# Output of a DFT surrogate for materials that may not exist

When AuAg₂Sc (I4̄m2, #119) is calculated with ML-r2SCAN meta-GGA, the bulk resistivity at room temperature is 13.3 micro-ohm cm.